Neural-network predictions for possibly hypothetical materials

Calculations on triclinic Mg₄Nb₄Cd₃CoO₁₈ [P1] with ML-r2SCAN+U (remark: without LO-TO splitting) yield a highest Γ-point phonon frequency of 803 cm^-1.

Calculations on the Ta(110)/monolayer MoTe₂ contact with ML-r2SCAN+rVV10 yield an unrelaxed interfacial cleavage energy of 1.57 J m⁻².

Calculations on Hg0.25Zn0.6875Cd0.0625S0.5Se0.5/In0.6875Al0.3125As on GaAs(110) with ML-HSE06 with spin–orbit coupling (remark: this method failed a lab check) yield a conduction band offset of In₀.₆₈₇₅Al₀.₃₁₂₅As with respect to Hg₀.₂₅Zn₀.₆₈₇₅Cd₀.₀₆₂₅S₀.₅Se₀.₅ of 0.25 eV.

With ML-GGA-PBEsol, we obtain for PrCu2Ge2 [I4/mmm] a bulk modulus B_0 of 110 GPa.

Calculations on the Ti₂AlN(0001)/PbZrO₃(100) interface with ML-r2SCAN+rVV10 (remark: this method failed a lab check) yield a work of separation of 1.96 J m⁻².

With ML-r²SCAN, we obtain for Pd3AuIn [Cmcm] a plasma energy ħω_p of 5.60 eV.

With ML-r²SCAN, we obtain for a-Ni₆₁N₃₉ (remark: a learned potential made the glass) a ΔE_f of 0.23 eV per atom.

Calculations on interstitial Br in LiGaZrPb2Ta2O13 [C2221] with an ML model of the study of a defect (r2SCAN, against HSE06's band edges) (remark: further charges may be stable) yield a ΔE_f of the defect at midgap under optimal growth conditions for its formation of 4.68 eV.